# Output of a DFT surrogate for possibly hypothetical materials (not first-principles results)

With ML-r2SCAN, we obtain for La7 Mg1 (space group I4/mmm) a Poisson ratio (ν) of 0.233.